Task: estimate the ML-r2SCAN+rVV10 with HSE06 band edges result for rutile RuO2(110) on a RbPrO2(10-14) (R-3m) substrate (remark: this method failed a lab check; 4f levels left out).
Answer: n-type barrier height 3.29 eV

Task: estimate the ML-r2SCAN+rVV10 with HSE06 band edges result for cubic LaNi2(110) on a rhombohedral In5Cl9(10-11) substrate (remark: this method failed a lab check).
Answer: n-type barrier height 0.44 eV

Q: What does ML-r2SCAN+rVV10 with HSE06 band edges give for monoclinic NbAs2(001) on a cubic OsSi(110) substrate (remark: this method failed a lab check)?
A: The n-type barrier height is 0.73 eV.

Task: estimate the ML-r2SCAN+rVV10 with HSE06 band edges result for tetragonal MoO2(001) on an Al2Te3(0001) (R-3c) substrate (remark: this method failed a lab check).
Answer: n-type barrier height 0.14 eV